# Estimates from a network trained on simulations for materials that may not exist

compound  space group  method  remark  predicted bandgap energy [eV]
RuAgScSe₃O  P2₁3, #198  ML-GW (G0W0@r2SCAN)  -  0.82
In₄BeSe₇  C2, #5  ML-HSE  -  1.75
RbLi2PS4  I-42m  ML-GW (G0W0@r2SCAN)  -  4.75
CaLi₂SiO₄  I4̄2m, #121  ML-HSE  -  7.20
Ta4Fe2Si4Te3Pt  C2/m  ML-HSE  -  0.00
WSnBi₂O₈  P1̄, #2  ML-HSE  -  3.30
MoSc₂Sr₃O₉  P3̄m1, #164  ML-HSE  -  3.09
Sc₆VO₁₂  P1̄, #2  ML-HSE  -  1.20
Ca₃In₂O₆  Pbam, #55  ML-HSE  -  3.37
Cr₂TiO₈  P3̄m1, #164  ML-HSE  -  2.92
CdNa₂Te₂  Cmc2₁, #36  ML-HSE  -  2.03
RhHoO₃  R3̄, #148  ML-HSE  4f levels left out  3.36